None of the values below was calculated or measured; each is a machine-learned estimate of what the named method would yield. Some random noise has been added.

The predicted cumulative binding energy for the vacancy-centred InAsV cluster in germanium (Ge) (remark: all defects neutral), using ML-predicted hybrid DFT (HSE06), is 2.4 eV.
For an extra copper atom between lattice sites held at the PV complex in Ge (remark: all defects neutral), ML-predicted hybrid DFT (HSE06) gives the interstitial-to-cluster binding energy as about 3.6 eV.
The ML-predicted hybrid DFT (HSE06) prediction for the association energy (neutral defects, energy cost of separating the pair) of Ga on Si's site next to interstitial vanadium in zinc-blende SiGe (F-43m, an ordered alloy) is 1.4 eV.
We report the ML-predicted hybrid DFT (HSE06) binding energy E_b (positive means attraction) for neutral defects for the Au_Si–La_Si complex in zinc-blende Si₀.₅Ge₀.₅ (ordered alloy) as 0.95 eV.
[ML-predicted hybrid DFT (HSE06)] The E$_b$ for neutral defects (isolated defects minus complex) for Ga on Si's site next to interstitial Ti in diamond cubic Si (Fd-3m) is 1.73 eV.
With exchange and correlation described by ML-predicted hybrid DFT (HSE06), the attachment energy (one extra neutral interstitial joining a neutral cluster, positive if bound) for a vacancy decorated with three B on adjacent substitutional sites in diamond-cubic Ge (Fd-3m) with an extra cobalt atom between lattice sites attached is 3.0 eV.
For cobalt at an interstitial site added to a vacancy with two Sb on neighbouring lattice sites in Si, the neutral-interstitial binding energy at the ML-predicted hybrid DFT (HSE06) level of theory is 3.1 eV.
Evaluating the Eb (> 0 is attractive) for neutral pair from neutral constituents for the vacancy-Mn pair (v_{Ge}–Mn_{i}) in zinc-blende SiGe (F-43m, no. 216, ordered alloy phase) with ML-predicted hybrid DFT (HSE06) gives 3.0 eV.
The ML-predicted hybrid DFT (HSE06) functional places the attachment energy (one extra neutral interstitial joining a neutral cluster, positive if bound) for interstitial iron bound to a complex of one vacancy and three Bi on adjoining lattice sites in Si-I at about 1.8 eV.
What does ML-predicted hybrid DFT (HSE06) give for the sequential binding energy (energy with which the preformed neutral cluster holds one further neutral interstitial) of the titanium interstitial attached to the vacancy-centred Sn2V cluster in diamond-cubic germanium (Fd-3m, no. 227)? about 2.2 eV.
This section concerns a single silver interstitial added to a vacancy whose nearest neighbours include four S in Si-I, whose capture energy (drop in energy on adding one neutral interstitial to the neutral cluster) in ML-predicted hybrid DFT (HSE06) is about 1.4 eV.
If you need the binding energy (positive if they attract) (between neutral defects) for the Be-Sc pair (Be_Ge–Sc_i) in zinc-blende SiGe (F-43m, No. 216, alloy with ordered site occupancy), ML-predicted hybrid DFT (HSE06) gives 2.3 eV.
Property: complex binding energy for neutral pair from neutral constituents (energy released on pairing); system: Co on Ge's site next to interstitial S in zinc-blende SiGe (F-43m, an ordered alloy); ML-predicted hybrid DFT (HSE06) value: 1.1 eV.
The ML-predicted hybrid DFT (HSE06) prediction for the binding energy (positive if they attract) (between neutral defects) of a pair made of a Hf interstitial and F on a lattice site in Si (elemental silicon) is about 2.71 eV.
The ML-predicted hybrid DFT (HSE06) result for the pairing energy for neutral defects (energy cost of separating the pair) of a substitutional tin impurity neighboring a substitutional tin impurity (SnSi–SnSi) in diamond cubic elemental silicon (Fd-3m) is about 0.26 eV.
